All results below come from a machine-learned surrogate that estimates what the named method would give; none is a calculation or measurement. Some random noise has been added.

Within the estimated HSE06 approximation, the neutral complex binding energy for bixbyite Y2O3 in which a single Y vacancy has captured an extra Na atom between lattice sites takes the value 7.3 eV.
[estimated HSE06] The defect binding energy (pair and separate parts all uncharged, positive means bound) for interstitial Al adjacent to Pd at an interstitial site in Y2O3 is about 2.5 eV.
For the binding energy (cost of moving the two defects far apart, all species neutral) of the S_i defect immediately neighbouring a single vanadium interstitial in hexagonal La2O3, estimated HSE06 yields 5.0 eV.
The estimated r2SCAN+rVV10 separation energy per unit area (after relaxation, impurity kept on the side that minimizes the energy) for RuAl(110) bonded to rock salt-type VC(110) with S at a coverage of 1/3 ML in between (remark: this method has passed no lab check, and failed one on pairs that react) is 1.49 J/m2.
Estimated HSE06 | substitutional Zr on the Ge site adjacent to W on the Ge sublattice in SiGe, ordered as zinc blende (the real alloy is random) | defect binding energy (pair and separate parts all uncharged, positive means bound) | 0.92 eV
This section concerns a vacancy whose nearest neighbours include one Zn in Si after capturing a single Ta interstitial (remark: all defects neutral), whose interstitial-to-cluster binding energy in estimated HSE06 is 2.84 eV.
Estimated r2SCAN | the Sc3Si5/SiGe(110) heterointerface hosting an extra Ag atom between lattice sites (remark: an idealized interface) | bulk-to-interface segregation energy | about -2.5 eV
What does estimated r2SCAN give for the dopant segregation energy (positive if the dopant prefers the semiconductor interior to every interface site) of an interface between Tl and Ge(110) containing a single Zr interstitial (remark: an idealized interface)? -2.1 eV.
The estimated r2SCAN functional places the dopant segregation energy (positive if the dopant prefers the semiconductor interior to every interface site) for the Co_i defect at the interface of Si(001) with an overlayer of amorphous In0.9P0.1O1.6 (remark: an idealized interface; a learned potential made the glass) at -0.2 eV.
In the estimated r2SCAN description of Al3Sc(111) deposited over N at an areal density of 9.7 nm^-2 on Ti-ended aluminium diboride-type TiB2(0001) (remark: not checked against measurements), the impurity-modified work of separation is about 3.30 J/m².
For the vacancy-centred PSi3V cluster in Ge, we find the estimated HSE06 total complex binding energy (summed formation energies of the neutral constituents minus that of the neutral cluster) to be about 0.8 eV.
If you need the interstitial detachment energy (cost of moving the added interstitial far from the cluster, all species neutral) for interstitial F attached to the vacancy-dopant cluster Sn3V in Si, estimated HSE06 gives 2.60 eV.
